compound  symmetry  case  theory  remark  result
Cu2SrO2  I41/amd  N_O defect  ML-r2SCAN with HSE06 band edges  further charges may be stable  transition level ε(0/−) measured from the VBM 1.35 eV
La2Sb/BeTe(110) stack  -  -  ML-r2SCAN meta-GGA  -  interface energy E_int -1.25 J/m^2
amorphous Hf57Ta24Al19 oxide  -  -  ML-r2SCAN meta-GGA  a learned potential made the glass  dielectric constant κ (static) 17.1
MgZrS3  C2  -  ML-HSE06 hybrid DFT  -  ε∞ 6.44
Cs2Ti2In4Ni4Sn5Ir2  P-6  -  ML-r2SCAN meta-GGA  -  rigidity modulus 21.3 GPa
Ba3In2O6(001) contacted by HfSi2(021)  -  -  ML-r2SCAN+rVV10 with HSE06 band edges  this method failed a lab check  n-type SBH -0.34 eV
TaB2/Si(110) stack, with Sn segregated at the interface  -  -  ML-r2SCAN with HSE06 band edges  this method failed a lab check  n-type SBH 0.42 eV
largely disordered TaIn on top of a-HfO2  -  -  ML-r2SCAN meta-GGA  a learned potential made the glass; this method failed a lab check  WF_eff 3.91 eV
FeGeO3(0 1 0) surface  C2/c  from the bulk band edges  ML-r2SCAN+U  -  valence band maximum below the vacuum level 5.28 eV
P4/nmm BaHBr(001) on C2/c CaGa4O7(100)  -  -  ML-r2SCAN+rVV10 with HSE06 band edges  -  ΔEv (BaHBr relative to CaGa4O7) 1.23 eV
Cu(001)/BAs(110)  -  -  ML-r2SCAN+rVV10 with HSE06 band edges  -  n-type SBH 1.50 eV
Al2ZnGeP4(0 0 1) surface  I-4  -  ML-r2SCAN+rVV10  -  E_surf 1.32 J/m^2
Au(100) on top of Sb2Se3(100)  -  -  ML-r2SCAN+rVV10  this method failed a lab check  ideal work of separation 0.75 J/m^2
amorphous (La0.6Al0.23Sc0.17)2O3  -  -  ML-r2SCAN meta-GGA  a learned potential made the glass  dielectric constant κ (static) 21.4
Cs3GeSe3  C2/m  (11-2) surface  ML-r2SCAN meta-GGA  -  E_surf 0.21 J/m^2
Mg3CaO4  Pmmm  -  ML-r2SCAN meta-GGA  -  ε∞ 3.22